Please note that all values here are machine-learned estimates of the indicated method's results, not actual calculations or measurements. Some random noise has been added.

The value we adopt for the ML-estimated HSE06 pairing energy (isolated neutral defects minus neutral pair, positive if bound) of substitutional Cl on the N site in the first coordination shell of a single Li interstitial in cubic BN is 0.33 eV.
Q: What is the ML-estimated HSE06 binding energy (neutral pair relative to its separate neutral parts, positive if bound) for a defect pair in Ga2O3 with interstitial vanadium next to the Au_i defect? A: about 0.8 eV.
According to ML-estimated HSE06, the binding energy (separated minus paired, all defects neutral) for the 1NN complex of Mo substituting for Cd with interstitial C in CdTe equals 3.8 eV.
The short answer is that the ML-estimated HSE06 binding energy (drop in energy from two distant neutral defects to one neutral pair) for the nearest-neighbour pair of substitutional S on the O site and one Ge atom in place of a host Cu atom in cuprite Cu2O is -0.4 eV.
If you need the defect-defect binding energy for an extra Nb atom between lattice sites adjacent to F on the O sublattice in HfO2 (Pca21) (remark: all defects neutral), ML-estimated HSE06 gives -0.32 eV.
In the case of an empty S lattice site paired with the Pt-on-Mo substitution at nearest-neighbour distance in monolayer MoS2, the pair binding energy (neutral charge states, negative if unbound) from ML-estimated HSE06 is 2.66 eV.
Our ML-estimated HSE06 estimate of the pair binding strength (energy by which the neutral pair lies below its separate neutral constituents) for the Ti_i defect as a nearest neighbour of an extra Pd atom between lattice sites in Sc2O3 (Ia-3) is 1.48 eV.
If ML-estimated HSE06 is used for a single Se atom replacing O with Cl occupying one O site as its nearest neighbour in La2O3, the resulting neutral-pair binding energy (positive when the pair is more stable than its separate neutral parts) is -0.7 eV.
In ML-estimated HSE06, the binding energy (cost of moving the two defects far apart, all species neutral) associated with substitutional Mo on the Si site adjacent to La occupying one N site in Si2N2O is 2.62 eV.
For the defect-pair binding energy (all species neutral, positive for attraction) of a single Ag interstitial and the Hf-on-Al substitution side by side in rhombohedral LaAlO3, ML-estimated HSE06 yields 0.6 eV.
We consider Co occupying one Al site and a vacancy on the As sublattice on neighbouring sites in AlAs (F-43m), for which the ML-estimated HSE06 association energy (energy released on pairing, with all species neutral) is 0.74 eV.
